These calculated values have been blurred a little, so none is exact

Ag (Fm-3m), Ag-site Si with an adjacent Ag vacancy, fcc | approximate r2SCAN | migration barrier (in all three dimensions): 0.76 eV
cuprite Cu2O, C_i [0] | approximate r2SCAN (remark: In r2SCAN the search met a form with two or more host atoms on other elements' sites, 1.3 eV under the path's top) | kinetic barrier to long-range diffusion (in all three dimensions): 1.19 eV
ZnS (F-43m), diffusing Mg interstitials, q = +2, zinc-blende | approximate r2SCAN | hopping barrier for long-range diffusion (in all three dimensions): 1.59 eV
ZrO2 (P42/nmc), B migration by the interstitial mechanism, tetragonal, charge +3 | approximate HSE06 (remark: With this defect the whole of the smaller supercell can distort from the tetragonal structure, and fall in r2SCAN by 0.2 eV) | migration enthalpy (within the (0 0 1) plane): 0.62 eV
Al2O3, Ca on interstitial sites with charge +2, corundum | approximate HSE06 | diffusion barrier (in all three dimensions): 2.86 eV
SnO2 (P42/mnm), interstitial Fe atoms in the +2 charge state, rutile, unpaired electrons: 4 | approximate HSE06 (remark: In r2SCAN, at the highest saddle, a mostly filled level lies 0.29 eV above the host's conduction edge, so with that method's gap the defect may not hold this charge there) | migration enthalpy (along [0 0 1]): 0.61 eV
SiC (P63mc), chromium migration by the interstitial mechanism, 4H, charge 0 | approximate r2SCAN (remark: At the highest saddle the closed shell isn't the lowest electronic state; If the spin changes on the way, to 2 unpaired electrons, the barrier in r2SCAN in the smaller cell could be as low as 3.01 eV; If the spin changes on the way, to 4 unpaired electrons, the barrier in r2SCAN could be as low as 2.60 eV; If the spin changes on the way, to 4 unpaired electrons, the barrier in HSE06 could be as low as 2.50 eV) | diffusion barrier (within the (0 0 1) plane): 3.53 eV
bcc Nb, Co_Nb–V_Nb complex | approximate r2SCAN | rate-limiting migration barrier (in all three dimensions): 1.62 eV
CdTe, As_Te with a neighbouring V_Te in charge state +1, zinc-blende | approximate HSE06 | migration enthalpy (in all three dimensions): 1.57 eV
TaN, vacancy-assisted Cr on Ta sites (with V_Ta), WC-type | approximate r2SCAN | migration barrier (within the (0 0 1) plane): 3.32 eV
ZnTe (F-43m), interstitial tantalum diffusion, zinc-blende, charge +1, unpaired electrons: 2 | approximate HSE06 (remark: The search reached its limit of time before it had tried every likely hop, so a lower path is likelier than usual) | kinetic barrier to long-range diffusion (in all three dimensions): 1.6 eV
GaP, N in interstitial configuration, q = -1, zinc-blende | approximate r2SCAN | activation energy for migration (in all three dimensions): 1.71 eV